# Predictions of a model fitted to DFT for known or invented materials (not first-principles results)

According to ML-r2SCAN, a neutral gallium monovacancy (V_Ga) in La3RhGa3 [Cmcm] (in the gallium-rich limit) has a formation energy of 1.58 eV. At the ML-r2SCAN+rVV10 level, a neutral lithium monovacancy (V_Li) in LiRhSe2 [Pma2] (in the lithium-rich limit) shows a formation energy of 2.12 eV. At the ML-r2SCAN+rVV10 level, a neutral tellurium monovacancy (V_Te) in BaCu3Te4 [P-43m] (in the tellurium-rich limit) shows a formation energy of 1.06 eV. According to ML-r2SCAN, a neutral Cu vacancy in OsCu48Sn15 [Fmm2] (Cu-rich) has a formation energy of -0.15 eV. At the ML-r2SCAN level, a neutral Mg vacancy in CrAlMg [P4/nmm] (Mg-rich) shows a formation energy of 1.22 eV. According to ML-r2SCAN+rVV10, a neutral phosphorus monovacancy (V_P) in PSeS8 [P1] (in the phosphorus-rich limit) has a formation energy of 1.83 eV. At the ML-r2SCAN level, a neutral bismuth monovacancy (v_Bi) in Ba2BiVO6 [C2/m] (in the bismuth-rich limit) shows a formation energy of 3.91 eV. According to ML-r2SCAN, a neutral La vacancy in La5Sn2Ge [P-62m] (La-rich) has a formation energy of 1.66 eV. According to ML-r2SCAN, a neutral P vacancy in LuFe4P2 [P42/mnm] (P-rich) has a formation energy of 3.21 eV. At the ML-r2SCAN level, a neutral As vacancy in As6PdAu [P-3m1] (As-rich) shows a formation energy of 0.70 eV. According to ML-r2SCAN, a neutral nickel monovacancy (V_Ni) in LaNiGe2 [Cmcm] (in the nickel-rich limit) has a formation energy of 1.37 eV. According to ML-r2SCAN, a neutral lanthanum monovacancy (V_La) in HoLaSb [Pnma] (in the lanthanum-rich limit) has a formation energy of 1.61 eV. According to ML-r2SCAN+rVV10, a neutral nitrogen monovacancy (V_N) in CaAlN [P4/nmm] (in the nitrogen-rich limit) has a formation energy of 3.23 eV. At the ML-r2SCAN level, a neutral sulfur monovacancy (V_S) in RhW3S6 [R-3] (in the sulfur-rich limit) shows a formation energy of 3.08 eV. At the ML-r2SCAN level, a neutral Zn vacancy in Ba3Zn2O5 [C2] (Zn-rich) shows a formation energy of 4.32 eV. At the ML-r2SCAN level, a neutral Ga vacancy in Mg4Ga2Al [P-1] (Ga-rich) shows a formation energy of 0.78 eV. According to ML-r2SCAN, a neutral gallium monovacancy (V_Ga) in ordered Ga0.5Al0.5N [P3m1] (in the gallium-rich limit) has a formation energy of 7.60 eV. According to ML-r2SCAN+U, a neutral Cu vacancy in Na2CuO2 [C2/m] (Cu-rich) has a formation energy of 2.03 eV. At the ML-r2SCAN level, a neutral beryllium monovacancy (V_Be) in Li2BeGeS4 [I-42m] (in the beryllium-rich limit) shows a formation energy of 4.65 eV. According to ML-r2SCAN+rVV10, a neutral indium monovacancy (V_In) in LaY2InN [I4/mmm] (in the indium-rich limit) has a formation energy of 3.74 eV. At the ML-r2SCAN level, a neutral gold monovacancy (V_Au) in ZrAu2 [I4/mmm] (in the gold-rich limit) shows a formation energy of 1.47 eV. According to ML-r2SCAN+rVV10, a neutral tin monovacancy (V_Sn) in SnS2 [P-3m1] (in the tin-rich limit) has a formation energy of 4.04 eV. At the ML-r2SCAN level, a neutral tungsten monovacancy (V_W) in BaWO4 [I4_1/a] (in the tungsten-rich limit) shows a formation energy of 13.07 eV. At the ML-HSE06 level, a neutral oxygen monovacancy (V_O) in Ca2SrTeO6 [R-3] (in the oxygen-rich limit) shows a formation energy of 3.65 eV. According to ML-r2SCAN, a neutral lanthanum monovacancy (V_La) in La2RuAg [P4/mmm] (in the lanthanum-rich limit) has a formation energy of 2.23 eV. According to ML-r2SCAN, a neutral cesium monovacancy (V_Cs) in Cs3In4As4 [P6_3/mmc] (in the cesium-rich limit) has a formation energy of 1.65 eV. At the ML-r2SCAN level, a neutral Ni vacancy in Ni2Ag3 [C2/c] (Ni-rich) shows a formation energy of 0.63 eV. According to ML-r2SCAN, a neutral copper monovacancy (V_Cu) in Li2LaCu9 [R-3m] (in the copper-rich limit) has a formation energy of 0.84 eV. According to ML-r2SCAN+rVV10, a neutral Te vacancy in Ta2Te3 [C2/m] (Te-rich) has a formation energy of 2.53 eV. At the ML-r2SCAN level, a neutral Co vacancy in Mg2Co2AgIn5 [P4/mbm] (Co-rich) shows a formation energy of 0.01 eV. According to ML-r2SCAN, a neutral calcium monovacancy (V_Ca) in CaLaY [F-43m] (in the calcium-rich limit) has a formation energy of 1.24 eV. According to ML-r2SCAN, a neutral germanium monovacancy (V_Ge) in Rh2Ge2O7 [I4_1/acd] (in the germanium-rich limit) has a formation energy of 6.42 eV.